Crystal & Space group & Theory & V/N [Å^3/atom] \\
\hline
Cr4Mn2Ga3O3 & C2/c & ML-DFT (r2SCAN) & 13 \\